an ML model of a dielectric-dependent hybrid+SOC gives the interface of β-In0.5Al0.5GaO3 with β-Al1.25In0.5Ga0.25O3, strained to β-Al0.5Ga1.5O3 (−201) (remark: this method failed a lab check) an Ev(β-Al0.5In0.5GaO3) - Ev(β-Al1.25In0.5Ga0.25O3) of 0.32 eV.
an ML model of a dielectric-dependent hybrid+SOC gives the interface of β-In0.5Al0.5GaO3 with β-Ga1.5Al0.5O3, strained to β-Al0.5Ga1.5O3 (010) (remark: this method failed a lab check) an Ev(β-Al0.5In0.5GaO3) - Ev(β-Al0.5Ga1.5O3) of 0.19 eV.
an ML model of a dielectric-dependent hybrid+SOC predicts that β-Al0.75In0.5Ga0.75O3/β-Al1.5Ga0.5O3 on β-Al0.25Ga1.75O3(−201) (remark: this method failed a lab check) has an Ev(β-Al0.75In0.5Ga0.75O3) - Ev(β-Al1.5Ga0.5O3) of 0.70 eV.
an ML model of a dielectric-dependent hybrid+SOC gives KNbO3/SrZr0.5Sn0.5O3 on SrTiO3(001) (remark: this method failed a lab check) an Ev(KNbO3) - Ev(SrZr0.5Sn0.5O3) of 0.57 eV.
an ML model of a dielectric-dependent hybrid+SOC gives the interface of PbSnO3 with CaSn0.5Hf0.5O3, strained to Ba0.5Ca0.5Hf0.5Ti0.5O3 (001) (remark: this method failed a lab check) an Ev(PbSnO3) - Ev(CaHf0.5Sn0.5O3) of 1.15 eV.
an ML model of a dielectric-dependent hybrid+SOC predicts that the interface of Ag0.5K0.5TaO3 with NaTaO3, strained to CaTiO3 (001) (remark: this method failed a lab check) has an Ev(K0.5Ag0.5TaO3) - Ev(NaTaO3) of 0.90 eV.
an ML model of a dielectric-dependent hybrid+SOC gives the interface of BiGaO3 with NaSbO3, strained to SrHfO3 (001) (remark: this method failed a lab check) an Ev(BiGaO3) - Ev(NaSbO3) of 1.21 eV.
an ML model of a dielectric-dependent hybrid+SOC gives the interface of LaY0.5Al0.5O3 with BaTiO3, strained to BaSnO3 (001) (remark: this method failed a lab check) an Ev(LaAl0.5Y0.5O3) - Ev(BaTiO3) of -0.36 eV.
an ML model of a dielectric-dependent hybrid+SOC gives the interface of Pb0.5Ba0.5TiO3 with KNb0.25Ta0.75O3, strained to BaTiO3 (001) (remark: this method failed a lab check) an Ev(Ba0.5Pb0.5TiO3) - Ev(KTa0.75Nb0.25O3) of 0.91 eV.
an ML model of a dielectric-dependent hybrid+SOC gives the interface of β-AlGaO3 with β-Ga2O3, strained to β-Ga2O3 (001) (remark: this method failed a lab check) an Ev(β-AlGaO3) - Ev(β-Ga2O3) of -0.10 eV.
an ML model of a dielectric-dependent hybrid+SOC gives the interface of Sr0.5Ba0.5TiO3 with SrTi0.25Sn0.75O3, strained to PbSn0.75Ti0.25O3 (001) (remark: this method failed a lab check) an Ev(Ba0.5Sr0.5TiO3) - Ev(SrSn0.75Ti0.25O3) of 0.76 eV.
an ML model of a dielectric-dependent hybrid+SOC gives the interface of Ca0.5Ba0.5HfO3 with Sr0.5Ba0.5TiO3, strained to KSbO3 (001) (remark: this method failed a lab check) an Ev(Ba0.5Ca0.5HfO3) - Ev(Ba0.5Sr0.5TiO3) of -0.68 eV.